Surrogate-model predictions

α-Al2O3, C on O's site next to interstitial Cu
functional: ML-HSE06
binding energy for C_O(+4) + Cu_i(+2) → C_O–Cu_i(+6): -2.28 eV

zinc-blende GaAs (space group F-43m), Re on Ga's site next to interstitial K
functional: estimated HSE06
association energy for Re_Ga(+1) + K_i(+1) → Re_Ga–K_i(+2): -0.12 eV

HfSiO4 (space group I41/amd), first-neighbour pair formed by one P atom in place of a host O atom and a single S atom replacing O
functional: estimated HSE06
remark: shallow levels aren't counted
transition level above valence band (+3/+1): 2.21 eV

ferroelectric orthorhombic HfO2, W_Hf substitution next to a V_Hf vacancy
functional: ML-HSE06
binding energy of the -4 complex: 0.19 eV

HfZrO4 (space group Pc), complex of a Zn atom occupying a Zr site and an extra, interstitial H atom, an ordered alloy
functional: ML-HSE06
fixed-charge binding energy (q = 0): 0.7 eV

4H-SiC (space group P63mc), substitutional Zn on the C sublattice beside Sn in place of one C atom
functional: estimated HSE06
energy gain upon Sn_C(0) + Zn_C(-1) → Sn_C–Zn_C(-1): 0.49 eV

wurtzite AlN (space group P63mc), Ga_Al-Co_i pair
functional: ML-predicted HSE06
remark: shallow levels aren't counted
(+1/0) level measured from the valence band maximum: 4.48 eV

BN (space group F-43m), La_B-H_i pair
functional: ML-predicted HSE06
binding energy (positive if they attract) (La_B(0) + H_i(-1) → La_B–H_i(-1)): 0.81 eV

SiGe, ordered as zinc blende (the real alloy is random), single B atom replacing Si as a nearest neighbour of the Se_Ge substitutional defect
functional: ML-estimated HSE06
binding energy of the complex formed via B_Si(-1) + Se_Ge(+2) → B_Si–Se_Ge(+1): 0.81 eV

diamond, C vacancy paired with an extra, interstitial Na atom
functional: estimated HSE06
binding energy of the neutral pair: 7.33 eV

rock-salt TiC, Ru_Ti + V_Ti complex
functional: ML-r2SCAN
long-range migration barrier: 5.02 eV

fluorite CaF2, W in place of one Ca atom beside a Cd_Ca substitution
functional: ML-predicted HSE06
remark: shallow levels aren't counted
transition level below conduction band (+2/+1): 4.17 eV

zinc-blende ZnSe, single F atom replacing Se with N on the Se sublattice as its nearest neighbour
functional: surrogate HSE06
binding energy with the Fermi level at mid-gap: 0.53 eV

cubic Y2O3, nearest-neighbour pair of the Fe interstitial and an extra Co atom between lattice sites
functional: estimated HSE06
binding energy of the neutral pair: 0.3 eV

hexagonal La2O3, complex of tin on the lanthanum site and a zinc atom occupying a lanthanum site
functional: ML-predicted HSE06
binding energy for all-neutral constituents: 3.78 eV

GaN (space group P63mc), F migration by the interstitial mechanism, wurtzite, charge +1
functional: ML-estimated HSE06
kinetic barrier to long-range diffusion: 2.34 eV